Machine-learning estimates, not calculations

When P4/nmm HfSiS(001) on an I-42d SiO2(001) substrate is calculated with ML-predicted r2SCAN+rVV10 (remark: this method failed a lab check: work of separation), the work of separation is 1.3 J/m².
We ran ML-predicted r2SCAN+rVV10 on Pm-3m TbMg(111) on a Pnma PbBr2(001) substrate (remark: this method failed a lab check: work of separation) and found that its work of separation is 2 J/m².